Formula, Symmetry, System, Theory, Remark, Result
monolayer MoSe2 on RuO2(110), -, -, ML-r2SCAN+rVV10 with HSE06 band edges, this method failed a lab check, ΦBn 1.40 eV
"amorphous TiO2–HfO2 (70 mol% TiO2, 30 mol% HfO2)", -, -, ML-r2SCAN+rVV10, a learned potential made the glass, formation energy per atom (E_form) -3.44 eV per atom
palladium diantimonide on an aluminum antimonide (110) substrate, -, -, ML-r2SCAN meta-GGA, -, interface energy 0.72 J m⁻²
HfMo2 on H-terminated diamond(001), -, -, ML-r2SCAN with HSE06 band edges, this method failed a lab check, ΦBn 4.25 eV
amorphous Ga44In33Zn23 oxide, -, -, ML-r2SCAN+rVV10, a learned potential made the glass, formation energy per atom (E_form) -1.84 eV per atom
orthorhombic P (phosphorus), "Cmce, #64", dilute Cu impurity, ML-r2SCAN+rVV10, -, E_sol relative to the pure solute element 0.99 eV
monolayer Sb2Te3 on Zn(0001), -, -, ML-r2SCAN+rVV10 with HSE06 band edges, this method failed a lab check, ΦBn -0.18 eV
PtSn on an aluminum nitride (0001) substrate, -, -, ML-r2SCAN meta-GGA, -, interface energy 2.16 J m⁻²